- CuSc2Te4 (space group Fd-3m): ML-r2SCAN+rVV10 shear modulus μ 15.3 GPa
- Y2PtGa6Ge4 (space group R-3m): ML-r²SCAN shear modulus μ 39.6 GPa
- CuV3N2 (space group P63/mmc): ML-r2SCAN+rVV10 shear modulus μ 115 GPa
- Co2Sn (space group Cmcm): ML-LDA shear modulus μ 71 GPa
- Sn2SbBr2F5 (space group P213): ML-r²SCAN shear modulus μ 7.2 GPa
- Rh3Ga2Be (space group Cm): ML-r²SCAN shear modulus μ 93 GPa
- FrFeSiO4 (space group Pna21): ML-r2SCAN+U shear modulus μ 20.4 GPa
- Ce2Zn5Ge3IrAu2 (space group P-4m2): ML-r²SCAN shear modulus μ 36.1 GPa
- Ca6Mg5Al (space group Immm): ML-r²SCAN shear modulus μ 17.8 GPa
- In17Al15O48 (space group P-1): ML-r²SCAN shear modulus μ 87 GPa
- Al4Co3NiSn8 (space group P-4): ML-r²SCAN shear modulus μ 46.9 GPa
- Rb2Sr2Ca5 (space group P4/nmm): ML-r²SCAN shear modulus μ 5.1 GPa
- CaGeAsPd2 (space group P21/m): ML-r²SCAN shear modulus μ 24.9 GPa
- Ca4Sn3Se10 (space group P21/c): ML-r²SCAN shear modulus μ 17.1 GPa
- NbPd5Zn4 (space group R-3m): ML-r²SCAN shear modulus μ 52 GPa
- Bi4Zr2O9 (space group P21/c): ML-r²SCAN shear modulus μ 36.8 GPa